# Machine-learning estimates for possibly hypothetical materials

Calculations on the YCu₅(0001) [P6/mmm]/CaO(100) [Fm3̄m] interface with ML-r²SCAN+rVV10 yield a dipole potential step across the interface of 2.54 eV.